# Values estimated by a neural network for real and hypothetical materials (not calculations)

With ML-r2SCAN, we obtain for CuPt3Ga2 (Pmc21) a smallest intraband plasma frequency of 3.90 eV.